If I recall correctly, Mn1 S3 Se1 has an ML-estimated work function of 5.26 eV.